Compound, Symmetry, Theory, Result
RbBaI₃, R-3, ML-r²SCAN, electronic permittivity by r2SCAN 2.90
Na₅Co₄O₉, C2/m, ML-r²SCAN+U and HSE06, electronic permittivity 4.64
Cs₂YReN₄, P-3, ML-r²SCAN, electronic permittivity by r2SCAN 4.47
LuScO3, Pnma, ML-PBEsol, electronic permittivity 4.85
lanthanum orthoborate, Pnma, ML-r²SCAN, electronic permittivity by r2SCAN 3.54
ordered Sn₀.₂₅Si₀.₇₅O₂, Immm, ML-r²SCANh, electronic permittivity 3.42
FrTe₂O₆, R-3m, ML-r²SCAN, electronic permittivity 5.88
Ga₆Ge₂Sb₃AsSe₄, P2₁, ML-r²SCAN, electronic permittivity by r2SCAN 10.6
Ba₂Cu₂CoO₂S₂, I4/mmm, ML-HSE06, electronic permittivity 5.72
K₂UTe₂O₁₀, P1, ML-r²SCAN, electronic permittivity 3.46
Ca2Be2Tl2O7, P2, ML-r²SCAN, electronic permittivity by r2SCAN 4.60
CeHf₃Zr₄O₁₆, I-4m2, ML-r²SCAN, electronic permittivity 5.31
TiTaN₃, Ibca, ML-r²SCAN, electronic permittivity 13.1
B₈O, Cm, ML-HSE06, electronic permittivity 6.07
C₄H₁₀AuO₂PSe₂, Iba2, ML-HSE06, electronic permittivity 3.63
Mn2S3O8, P63mc, "ML-HSE06, on the structure from r²SCAN", electronic permittivity 2.75
SrMg3Hg4Te8, P-1, ML-r²SCAN, electronic permittivity by r2SCAN 7.76
YTa₃(SbO₄)₆, R3, ML-r²SCAN+U and HSE06, electronic permittivity 3.86
Mg₃BeS₄, Pmn2₁, ML-r²SCAN and r²SCAN+rVV10, electronic permittivity 4.05
Sr2AlO3F, I4mm, ML-r²SCAN, electronic permittivity 3.16
Ir₂P₂O₇, C2/c, ML-r²SCAN, electronic permittivity 4.47
Ca₅Cd₂O₇, R-3m, ML-r²SCAN, electronic permittivity by r2SCAN 3.96
SrZr₄N₆, C2/m, ML-HSE06, electronic permittivity 7.24
NH4BPO4F, P213, ML-r²SCAN and HSE06, electronic permittivity 2.22
corrosive sublimate, Fd-3m, ML-PBE0, electronic permittivity 3.38
trisodium orthoborate, P2₁/c, ML-r²SCAN, electronic permittivity by r2SCAN 2.37
xenotime thulium(III) phosphate, -, ML-HSE06, electronic permittivity 3.01
K₂BaPa₂O₇, I4/mmm, ML-r²SCAN, electronic permittivity 3.65
ZnNi3O4, I4/mmm, ML-r²SCAN+U and HSE06, electronic permittivity 4.96
Li₂Sc₂CO₂, R-3m, ML-PBEsol, electronic permittivity 10.3
SrGa3Pb3F17, P212121, ML-r²SCAN, electronic permittivity 2.65
AlIn₂Ga₃Se₉, Pnma, ML-r²SCAN, electronic permittivity by r2SCAN 6.51